Machine-learning estimates, not calculations

Formula  Functional  Remark  Interfacial work of separation [J/m²]
hafnium diselenide (0001)/gadolinium niobate (110) junction  estimated r²SCAN+rVV10  -  0.38
CaTi2O4(010)/erbium(0001) junction  estimated r²SCAN+rVV10  -  3.11
lithium fluoride (100)/silicon diselenide (010) junction  estimated r²SCAN+rVV10  -  0.17
gold(111)/sodium oxide (110) junction  estimated r²SCAN+rVV10  this method failed a lab check: work of separation  1
Cc Ga2Se3(010) on I-42d CuAlSe2(110)  estimated r²SCAN+rVV10  -  1.18
palladium diarsenide (110)/platinum diarsenide (110) junction  estimated r²SCAN+rVV10  this method failed a lab check: work of separation  3.1
praseodymium oxychloride (001)/lead chlorofluoride (001) junction  estimated r²SCAN+rVV10  -  0.63
P-421c Pd4Se(100) on P63/mmc YCuO2(10-10)  estimated r²SCAN+rVV10  this method failed a lab check: work of separation  1.4
ZrNi3(0001)/PrCd(111) junction  estimated r²SCAN+rVV10  -  3.05
Nb3Au(100)/YCu5(10-10) junction  estimated r²SCAN+rVV10  -  3.45
ruthenium diboride (001)/lithium phosphide (10-10) junction  estimated r²SCAN+rVV10  this method failed a lab check: work of separation  2.08
tantalum arsenide (001)/BaMg2Bi2(10-11) junction  estimated r²SCAN+rVV10  this method failed a lab check: work of separation  1.63